# Output of a DFT surrogate for materials that may not exist

HoZr2Co3S2O8 (P-1) by ML-r2SCAN -> effective mass of holes 2.21 m₀
Li4Tl(CN2)2(NH2) (Cmm2) by ML-r2SCAN+rVV10 -> effective mass of holes 1.60 m₀
K3Mg2RhO6 (C2/m) by ML-r2SCAN -> effective mass of holes 5.9 m₀
ErTiSbO6 (P312) by ML-r2SCAN -> effective mass of holes 4.3 m₀